Output of a DFT surrogate for real and hypothetical materials:

[ML-RPBE] (110) tetragonal Sr₂GaCu₈Pt surface (P4/mmm): *OH adsorption energy ΔE from RPBE = -1.08 eV
[ML-RPBE] Cd4TeSe3 (Pmm2), (010) surface: ΔE_O (RPBE) = 2.17 eV
[ML-r²SCAN] (010) orthorhombic Hf₄MnRu₃ surface (Pmmm): ΔE_CO* (r2SCAN) = -2.73 eV
[ML-r²SCAN] monoclinic zirconium tritelluride (ZrTe₃) (P2₁/m), (001) facet: Ead of H using r²SCAN = 0.75 eV
[ML-RPBE] LaRu2Si2 (Fddd), (111) surface: ΔE_H (RPBE) = -0.60 eV
[ML-RPBE] orthorhombic stannic oxide (SnO₂) (Pnma), (011) facet: ΔE_H (RPBE) = -0.52 eV
[ML-RPBE] Co3Ir5 (P2/m), (001) surface: ΔE_H (RPBE) = -0.29 eV
[an ML model of the study of adsorption in HSE06 (starting from r2SCAN's structures)] (210) cubic YScSiNi₂Se₂ surface (Fm3̄m): OH adsorption energy (HSE06) = -1.50 eV
[an ML model of the study of adsorption in HSE06+D4 (starting from r2SCAN's structures)] (110) orthorhombic TbRu₄As surface (Cmmm): O adsorption energy (HSE06+D4) = -1.27 eV
[ML-r²SCAN] (211) tetragonal Ti₂Ni₂Pt surface (P4/mbm): ΔE_CH₃* (r2SCAN) = -0.10 eV
[ML-RPBE] Fe6GaH (R-3), (10-11) surface: ΔE_H (RPBE) = -0.45 eV
[ML-RPBE] (110) tetragonal HoRh₂P₂ surface (I4/mmm): ΔE_Cl (RPBE) = -1.53 eV
[ML-BEEF-vdW, on RPBE's structures] (102) tetragonal Ti₃Ge surface (I4̄): adsorption energy ΔE_O calculated with the BEEF-vdW functional = -3.32 eV
[ML-RPBE] (101) orthorhombic SeCoIr surface (Imma): *OOH adsorption energy ΔE from RPBE = 3.83 eV
[an ML model of the study of adsorption in HSE06 (starting from r2SCAN's structures)] (110) tetragonal BaSc₂Bi₂O surface (P4/mmm): HSE06-calculated hydrogen adsorption energy ΔE_H = -0.14 eV
[ML-RPBE] (001) tetragonal RbFe₂P₂ surface (I4/mmm): ΔE_N (RPBE) = 1.15 eV
[ML-BEEF-vdW, on RPBE's structures] (101̄0) hexagonal LaZn₃ surface (P6₃/mmc): adsorption energy ΔE_O calculated with the BEEF-vdW functional = -2.01 eV
[an ML model of the study of adsorption in HSE06 (starting from r2SCAN's structures)] Nd5O2S2 (R-3m), (0001) surface: HSE06-calculated hydrogen adsorption energy ΔE_H = -1.27 eV
[ML-r²SCAN] (001) tetragonal MgNiRh₂B surface (P4/mmm): Ead of N using r²SCAN = -0.77 eV
[an ML model of the study of adsorption in HSE06+D4 (starting from r2SCAN's structures)] La2Sn2Ga (C2/c), (11-1) surface: S adsorption energy (HSE06+D4) = -2.45 eV
[an ML model of the study of adsorption in HSE06 (starting from r2SCAN's structures)] (100) cubic ordered Cd₀.₂₅Zn₀.₇₅Se surface (P4̄3m): HSE06-calculated chlorine adsorption energy ΔE_Cl = 0.50 eV
[an ML model of the study of adsorption in HSE06 (starting from r2SCAN's structures)] (001) orthorhombic La₂Pd₂Pt₆P surface (Amm2): HSE06-calculated fluorine adsorption energy ΔE_F = -1.27 eV
[ML-RPBE] (112) tetragonal La₂Hf₄GaIr₃ surface (P4̄m2): ΔE_H (RPBE) = -0.78 eV
[ML-RPBE] (001) tetragonal PrCo₂B₂ surface (I4/mmm): ΔE_H (RPBE) = -0.58 eV